R-3m KSmS2(10-14) on F-43m Li2AgSb(110) by ML-r²SCAN+rVV10 (remark: this method failed a lab check) -> work of interfacial separation 0.65 J/m²
PdS(110) [P42/m]/V3Ge(110) [Pm-3n] by ML-r²SCAN+rVV10 (remark: this method failed a lab check) -> work of interfacial separation 4.33 J/m²
CoPt(101) [P4/mmm]/FeCo(110) [Pm-3m] by ML-r²SCAN+rVV10 (remark: this method failed a lab check) -> work of interfacial separation 4.92 J/m²
KPrO2(10-14) [R-3m]/Sm2O2Te(101) [I4/mmm] by ML-r²SCAN+rVV10 (remark: this method failed a lab check) -> work of interfacial separation 1.11 J/m²
Fm-3m NdS(100) on Pm-3m MgPd(100) by ML-r²SCAN+rVV10 (remark: this method failed a lab check) -> work of interfacial separation 2.10 J/m²
I4/mmm TiAl3(112) on Fm-3m Pt(100) by ML-r²SCAN+rVV10 (remark: this method failed a lab check) -> work of interfacial separation 5.73 J/m²
Fm-3m Cs2PbCl6(110) on Cm ScAl3N4(010) [wurtzite (11-20)] by ML-r²SCAN+rVV10 (remark: this method failed a lab check) -> work of interfacial separation 0.70 J/m²
YSi2(10-10) [P6/mmm]/Ba4As2O(001) [I4/mmm] by ML-r²SCAN+rVV10 (remark: this method failed a lab check) -> work of interfacial separation 0.89 J/m²
P-3m1 HfTe2(0001) on Fddd Ag2SO4(011), fit 2 by ML-r²SCAN+rVV10 (remark: this method failed a lab check) -> work of interfacial separation 0.44 J/m²
Sr3SiO(010) [Pnma]/Dy2O3(110) [Ia-3] by ML-r²SCAN+rVV10 (remark: this method failed a lab check) -> work of interfacial separation 1.44 J/m²
LaH2(110) [Fm-3m]/NaBr(100) [Fm-3m] by ML-r²SCAN+rVV10 (remark: this method failed a lab check) -> work of interfacial separation 0.45 J/m²
Fe2B(101) [I4/mcm]/ZrTe3(001) [P21/m] by ML-r²SCAN+rVV10 (remark: this method failed a lab check) -> work of interfacial separation 1.40 J/m²
P4/nmm TaMoN(001) on Pna21 CdP2(010) by ML-r²SCAN+rVV10 (remark: this method failed a lab check) -> work of interfacial separation 0.98 J/m²
V(110) [Im-3m]/Na2Se(110) [Fm-3m], coincidence cell 2 by ML-r²SCAN+rVV10 (remark: this method failed a lab check) -> work of interfacial separation 1.26 J/m²
R-3m Ti5Al2C3(0001) on Fm-3m PbSe(100) by ML-r²SCAN+rVV10 (remark: this method failed a lab check) -> work of interfacial separation 3.05 J/m²
Ba3P4(110) [Fdd2]/NaHoS2(10-11) [R-3m] by ML-r²SCAN+rVV10 (remark: this method failed a lab check) -> work of interfacial separation 0.66 J/m²
I4/mcm W5Si3(110) on P213 PdGa(110) by ML-r²SCAN+rVV10 (remark: this method failed a lab check) -> work of interfacial separation 3.50 J/m²
PbTe(100) [Fm-3m]/SrTiO3(100) [Pm-3m] by ML-r²SCAN+rVV10 (remark: this method failed a lab check) -> work of interfacial separation 0.52 J/m²
MgS(100) [Fm-3m]/Y2C3(100) [I-43d] by ML-r²SCAN+rVV10 (remark: this method failed a lab check) -> work of interfacial separation 0.90 J/m²
P4/nmm LaOBr(001) on C2/m Sc2Si2O7(110) by ML-r²SCAN+rVV10 (remark: this method failed a lab check) -> work of interfacial separation 0.30 J/m²
TmTl(110) [Pm-3m]/BaZrO3(100) [Pm-3m] by ML-r²SCAN+rVV10 (remark: this method failed a lab check) -> work of interfacial separation 1.74 J/m²
PdCoO2(0001) [R-3m]/Zr3Al3C5(0001) [P63/mmc] by ML-r²SCAN+rVV10 (remark: this method failed a lab check) -> work of interfacial separation 4.81 J/m²
V2O5(001) [P21/m]/Sb2Se3(100) [Pnma] by ML-r²SCAN+rVV10 (remark: this method failed a lab check) -> work of interfacial separation 0.24 J/m²
XeF2(101) [I4/mmm]/Mg2Ge(110) [Fm-3m] by ML-r²SCAN+rVV10 (remark: this method failed a lab check) -> work of interfacial separation 3.56 J/m²
Na(110) [Im-3m]/Sb(0001) [R-3m] by ML-r²SCAN+rVV10 (remark: this method failed a lab check) -> work of interfacial separation 0.69 J/m²
Mo3Ge(100) [Pm-3n]/PdP2O6(010) [Pmna] by ML-r²SCAN+rVV10 (remark: this method failed a lab check) -> work of interfacial separation 1.76 J/m²
NbSe3(001) [P21/m]/MgAu(111) [Pm-3m] by ML-r²SCAN+rVV10 (remark: this method failed a lab check) -> work of interfacial separation 1.13 J/m²
Au(111) [Fm-3m]/FeSi(100) [P213] by ML-r²SCAN+rVV10 (remark: this method failed a lab check) -> work of interfacial separation 2.69 J/m²
Rb2PtCl6(110) [Fm-3m]/SnTe(110) [Fm-3m] by ML-r²SCAN+rVV10 (remark: this method failed a lab check) -> work of interfacial separation 0.28 J/m²
CaCrO4(110) [I41/amd]/ErAs(100) [Fm-3m] by ML-r²SCAN+rVV10 (remark: this method failed a lab check) -> work of interfacial separation 0.98 J/m²
SrNiF6(10-10) [R-3m]/CuBSe2(103) [I-42d] by ML-r²SCAN+rVV10 (remark: this method failed a lab check) -> work of interfacial separation 1.09 J/m²
Al2O3(100) [C2/m]/ZnS(10-10) [P63mc] [4H polytype] by ML-r²SCAN+rVV10 (remark: this method failed a lab check) -> work of interfacial separation 0.41 J/m²